## K4 O4 Re1 (#12)
ML-DFT-r2SCAN results
predicted band-gap energy: 0.6 eV

## Mn3Pt on amorphous HfO2
ML-DFT-r2SCAN results
remark: a learned potential made the glass; this method failed a lab check
effective work function: 4.3 eV